(SF3)(BF4) (P21/m) by ML-r2SCAN+rVV10 -> valence-band separation E_v1 − E_v2 0.000 eV
Ca2Pd6P (R-3m) by ML-r²SCAN -> highest plasma frequency ω_p in any direction 4.07 eV